A fitted model's guesses for real and hypothetical materials:

ML-r2SCAN+U run on Ba9La2Mg12Cr6O33 (C2/m) (remark: without LO-TO splitting) finished: highest phonon wavenumber at q = 0 (without LO–TO splitting) = 724 cm^-1
ML-r2SCAN+rVV10 run on Ca3CdAs8O16 (C2) (remark: without LO-TO splitting) finished: highest phonon wavenumber at q = 0 (without LO–TO splitting) = 846 cm^-1
ML-r2SCAN+U run on Cr6O7 (P-1) (remark: without LO-TO splitting) finished: highest phonon wavenumber at q = 0 (without LO–TO splitting) = 627 cm^-1
ML-r2SCAN+U run on MnSnVO6 (R-3m) (remark: without LO-TO splitting) finished: highest phonon wavenumber at q = 0 (without LO–TO splitting) = 762 cm^-1
ML-r2SCAN+rVV10 run on TlBa2CaS4Cl (I4/mcm) (remark: without LO-TO splitting) finished: highest phonon wavenumber at q = 0 (without LO–TO splitting) = 360 cm^-1
ML-r2SCAN+rVV10 run on Ho(OH)2Cl (P21/m) (remark: without LO-TO splitting) finished: highest phonon wavenumber at q = 0 (without LO–TO splitting) = 3775 cm^-1
ML-r2SCANh run on BaWS4 (I4_1/a) (remark: without LO-TO splitting) finished: highest phonon wavenumber at q = 0 (without LO–TO splitting) = 514 cm^-1
ML-r2SCAN run on TiNb4O6 (P4/mmm) (remark: without LO-TO splitting) finished: highest phonon wavenumber at q = 0 (without LO–TO splitting) = 638 cm^-1